Values estimated by a neural network for materials that may not exist (not calculations)

Calculations on the (111) surface plane of Nb-Rh-Ga compound Nb3Rh4Ga8 (space group Fm-3m) with ML-r2SCAN yield a surface energy of 1.5 J/m^2.

With ML-r2SCAN, we obtain for titanium niobium zirconium oxide glass (Ti0.51Nb0.26Zr0.23O2.13) (remark: a learned potential made the glass) a static relative permittivity of 27.

With ML-r2SCANh, we obtain for La2Nd2IrRuRh2O12 (space group R3) a high-frequency dielectric constant of 7.6.

Calculations on a film of tetragonal Hf2Si(001) on cubic KMgF3(100) with ML-r2SCAN+rVV10 with HSE06 band edges (remark: this method failed a lab check) yield an electron injection barrier of 2.6 eV.